Neural-network predictions for known or invented materials (not simulated directly):

Pr2PdO4 (I4/mmm)
functional: ML-r2SCAN meta-GGA
shear sound velocity: 2.89 km/s

Fe4Cu2Pd27Au3 (P4/mmm)
functional: ML-r2SCAN meta-GGA
shear sound velocity: 2.18 km/s

Mg2Au3Al (Cm)
functional: ML-r2SCAN meta-GGA
shear sound velocity: 1.72 km/s

CsPaB2O6 (Cc)
functional: ML-r2SCAN meta-GGA
shear sound velocity: 2.06 km/s

VZn2GaNi2Pt2 (P1)
functional: ML-r2SCAN meta-GGA
shear sound velocity: 2.35 km/s

SrAl4S7 (Pmn2_1)
functional: ML-r2SCAN+rVV10
shear sound velocity: 2.55 km/s

Nb3MoSeS7 (R3m)
functional: ML-r2SCAN+rVV10
shear sound velocity: 2.60 km/s

W3ZrC2As2 (P3m1)
functional: ML-r2SCAN meta-GGA
shear sound velocity: 3.37 km/s

Ca6Ta4Ti3Fe4O28 (P-1)
functional: ML-r2SCAN meta-GGA
shear sound velocity: 3.93 km/s

La3MnNi3Ge2Se2N (P4/nmm)
functional: ML-r2SCAN meta-GGA
shear sound velocity: 2.60 km/s

Tl2ScNpSe4 (P2/m)
functional: ML-r2SCAN meta-GGA
shear sound velocity: 1.76 km/s

C18H28Cl4N4O10S2Zn (P-1)
functional: ML-r2SCAN+rVV10
shear sound velocity: 1.86 km/s